# Output of a DFT surrogate

## Ag2NiRuSn2 in Ibam, #72
ML-r²SCAN results
maximum Drude plasma frequency: 3.37 eV